{"compound": "La₃Co₂Ge₃", "space_group": "C2/m", "method": "ML-DFT-r2SCAN", "(ρλ)_max (worst transport axis) [×10⁻¹⁶ Ω m²]": 53}